Predictions of a model fitted to DFT for possibly hypothetical materials (not first-principles results).

ML-r2SCAN+rVV10 run on a-Zr₄₃Bi₃₅Cr₁₅B₇ (mass density 2.695 g cm⁻³) (remark: a learned potential made the glass) finished: E_form = 0.0 eV/atom
ML-r2SCAN+rVV10 run on non-crystalline (SiO₂)₀.₇₃₃(ZrO₂)₀.₁₇₈(Al₂O₃)₀.₀₄₇(SrO)₀.₀₄₂ (remark: a learned potential made the glass) finished: E_form = -3.1 eV/atom
ML-r2SCAN meta-GGA run on non-crystalline Zr₃₁Ni₂₈P₄₁ (remark: a learned potential made the glass) finished: E_form = -1.0 eV/atom
ML-r2SCAN+rVV10 run on non-crystalline B₄₁N₅₄H₅ (at.%, mass density 2.577 g cm⁻³) (remark: a learned potential made the glass) finished: E_form = -1.0 eV/atom
ML-r2SCAN+rVV10 run on amorphous Ti65La29Ba6 oxide (remark: a learned potential made the glass) finished: E_form = -3.5 eV/atom
ML-r2SCAN+rVV10 run on amorphous C68Zr27B5 at 2.462 g/cm³ (remark: a learned potential made the glass) finished: E_form = 0.0 eV/atom
ML-r2SCAN+rVV10 run on non-crystalline Ga₂₆Ge₂₃Se₅₁ (remark: a learned potential made the glass) finished: E_form = -0.4 eV/atom
ML-r2SCAN+rVV10 run on non-crystalline Zn₂₇Sb₅Te₆₈ (remark: a learned potential made the glass) finished: E_form = -0.2 eV/atom